Machine-learning estimates, not calculations

Y4C5(100)/Pr2O2Te(101) junction
functional: ML-predicted r2SCAN+rVV10
remark: this method failed a lab check: work of separation
work of separation: 1.11 J/m²

SrGa4(103)/Ti3Al(10-10) junction
functional: ML-predicted r2SCAN+rVV10
work of separation: 2.57 J/m²

SrTl(111)/Mg2GeO4(111) junction
functional: ML-predicted r2SCAN+rVV10
remark: this method failed a lab check: work of separation
work of separation: 2.2 J/m²

F-43m BN(100) on Fm-3m BaTe(100)
functional: ML-predicted r2SCAN+rVV10
work of separation: 0.84 J/m²